ML estimates for possibly hypothetical materials.

Compound & Symmetry & System & Method & Remark & Result \\
\hline
amorphous Si56Al44 oxynitride with 33% N & - & - & an ML model of a learned potential & - & ρ 2.8 g/cm³ \\
cubic AlP & F$\bar{4}$3m & Si on the Al site (SiAl) & an ML model of the study of a defect (r²SCAN, against HSE06's band edges, with one trapped carrier's self-interaction removed) & further charges may be stable & mid-gap defect formation energy in the most favourable chemical-potential limit -0.1 eV \\
orthorhombic InGaN$_2$(100) [wurtzite (11-20)] on cubic C(110), coincidence cell 2 & - & - & ML-r²SCAN+rVV10 & this method failed a lab check & interfacial work of separation 2.6 J/m2 \\
monoclinic RuP$_3$ & C2/c & - & ML-r2SCAN meta-GGA & without LO-TO splitting & ω$_{max}$(Γ) 518 cm⁻¹ \\
crystalline Ta$_3$Bi deposited on a-ZrO$_2$ & - & - & ML-r2SCAN meta-GGA & a learned potential made the glass; this method failed a lab check & gate electrode EWF 3.8 eV \\
tetragonal Mg$_3$CoCa$_{16}$O$_{36}$ & I4 & - & ML-r²SCAN+U & - & bulk modulus B$_0$ 103 GPa \\
rhombohedral Ba$_5$Ga$_{15}$Cu$_3$Pt$_2$ & R$\bar{3}$m & - & ML-r²SCAN+rVV10 & - & ΔH$_f$ -0.5 eV per atom \\
Li7BiSn2 & C222 & neutral Sn vacancy, Sn-rich & ML-r²SCAN+rVV10 & - & E$_f$ 2.0 eV \\
PaSbSe4 & C2/m & - & ML-r²SCAN+rVV10 & - & estimated bandgap energy 1.0 eV \\
triclinic Y$_2$SnB$_2$WS$_8$ & P$\bar{1}$ & - & ML-HSEsol & - & ΔH$_f$ -1.1 eV per atom \\
NiNb2O6 & P42/mnm & Ni and Nb on each other's sites, charge: 0 & ML-r²SCAN+U & - & formation energy of a close antisite pair 0.6 eV \\
hexagonal WC(10$\bar{1}$0) on top of orthorhombic KO(110) & - & - & ML-r²SCAN+rVV10 with HSE06 band edges & this method failed a lab check & electron Schottky barrier 2.7 eV \\
orthorhombic CS$_2$ & Cmce & (010) face & ML-r²SCAN+rVV10 & - & specific surface energy 0.1 J/m2 \\
cubic CaLa$_2$YMg$_2$Zn$_2$ & Fm$\bar{3}$m & (100) face & ML-r2SCAN meta-GGA & - & workfunction 3.1 eV \\
monoclinic KC$_3$ON$_4$H & P2$_1$/c & - & ML-r2SCAN meta-GGA & - & shear elastic modulus 9 GPa \\
orthorhombic NiPd$_{14}$Ag & Amm2 & - & ML-DFT (PBEsol) & - & bulk resistivity at room temperature 13 uOhm cm \\